Surrogate-model predictions

zinc-blende indium monophosphide (space group F-43m), titanium dopant on an indium site complexed with a zinc dopant on an indium site; estimated DFT-HSE06 (remark: shallow levels aren't counted); charge-state transition level (0/-) referenced to the VBM 1.32 eV
ZrSiO4 (space group I41/amd), Be on Zr's site next to interstitial Cu; ML-predicted DFT-HSE06 (remark: shallow levels aren't counted); charge-state transition level (0/-) referenced to the VBM 3.38 eV
bixbyite indium sesquioxide (space group Ia-3), calcium dopant on an indium site complexed with a tin dopant on an indium site; estimated DFT-HSE06 (remark: shallow levels aren't counted); charge-state transition level (+/0) referenced to the VBM 0.36 eV
θ-aluminium oxide, arsenic dopant on an oxygen site complexed with the cobalt interstitial; ML-DFT-HSE06 (remark: shallow levels aren't counted); charge-state transition level (-/2-) referenced to the VBM 6.42 eV
quartz (silicon(IV) oxide) (space group P3₂21), sodium dopant on a silicon site complexed with the beryllium interstitial; ML-estimated DFT-HSE06 (remark: shallow levels aren't counted); charge-state transition level (+/0) referenced to the VBM 2.94 eV
β-gallia (space group C2/m), lanthanum dopant on a gallium site complexed with a zinc dopant on a gallium site; estimated DFT-HSE06 (remark: shallow levels aren't counted); charge-state transition level (+/0) referenced to the VBM 0.69 eV
anatase TiO2 (space group I41/amd), Br on O's site next to Sc on Ti's site; surrogate DFT-HSE06 (remark: shallow levels aren't counted); charge-state transition level (2+/0) referenced to the VBM 1.16 eV
4H-carborundum, gallium dopant on a silicon site complexed with the nitrogen interstitial; ML-DFT-HSE06 (remark: shallow levels aren't counted); charge-state transition level (0/-) referenced to the VBM 1.75 eV
molybdenite (molybdenum(IV) sulfide) (space group P6₃/mmc), phosphorus dopant on a molybdenum site complexed with a tungsten dopant on a molybdenum site; estimated DFT-HSE06 (remark: shallow levels aren't counted); charge-state transition level (0/-) referenced to the VBM 0.28 eV
zinc-blende SiGe, lutetium dopant on a germanium site complexed with a sulfur dopant on a silicon site, an ordered alloy; ML-predicted DFT-HSE06 (remark: shallow levels aren't counted); charge-state transition level (+/0) referenced to the VBM 0.81 eV
A-type lanthanum(III) oxide, scandium dopant on a lanthanum site complexed with a silicon dopant on an oxygen site; ML-estimated DFT-HSE06 (remark: shallow levels aren't counted); charge-state transition level (2+/0) referenced to the VBM 3 eV
HfZrO4 (space group Pc), Sc on Hf's site next to Sc on Zr's site, an ordered alloy; ML-estimated DFT-HSE06 (remark: shallow levels aren't counted); charge-state transition level (+/0) referenced to the VBM 0.52 eV
BN (space group F-43m), K on B's site next to a vacancy of B; surrogate DFT-HSE06 (remark: shallow levels aren't counted); charge-state transition level (2+/+) referenced to the VBM 0.3 eV
CaF2 (space group Fm-3m), Ga on Ca's site next to S on F's site; ML-predicted DFT-HSE06 (remark: shallow levels aren't counted); charge-state transition level (+/0) referenced to the VBM 3.67 eV
HfSiO4 (space group I41/amd), Cu on Hf's site next to Te on O's site; ML-predicted DFT-HSE06 (remark: shallow levels aren't counted); charge-state transition level (+/0) referenced to the VBM 2.2 eV
wurtzite aluminium nitride, manganese dopant on an aluminum site complexed with a phosphorus dopant on a nitrogen site; estimated DFT-HSE06 (remark: shallow levels aren't counted); charge-state transition level (+/0) referenced to the VBM 1.55 eV
rhombohedral LaAlO3 (space group R-3c), C on O's site next to Ca on La's site; estimated DFT-HSE06 (remark: shallow levels aren't counted); charge-state transition level (3+/+) referenced to the VBM 2.68 eV
diamond cubic elemental silicon, germanium on a lattice site complexed with platinum on a lattice site; surrogate DFT-HSE06 (remark: shallow levels aren't counted); charge-state transition level (0/-) referenced to the VBM 0.93 eV
hafnium dioxide (HfO₂) (space group Pca2₁), iodine dopant on an oxygen site complexed with a niobium dopant on a hafnium site; estimated DFT-HSE06 (remark: shallow levels aren't counted); charge-state transition level (2-/3-) referenced to the VBM 5.46 eV
zinc-blende GaSb (space group F-43m), F on Sb's site next to a vacancy of Sb; surrogate DFT-HSE06 (remark: shallow levels aren't counted); charge-state transition level (+/-) referenced to the VBM 0.44 eV
monoclinic zirconium oxide, magnesium dopant on a zirconium site complexed with a niobium dopant on a zirconium site; ML-predicted DFT-HSE06 (remark: shallow levels aren't counted); charge-state transition level (2-/3-) referenced to the VBM 4.84 eV
zinc-blende boron monoarsenide, silver dopant on a boron site complexed with arsenic on the boron site; ML-predicted DFT-HSE06 (remark: shallow levels aren't counted); charge-state transition level (2+/+) referenced to the VBM 0.08 eV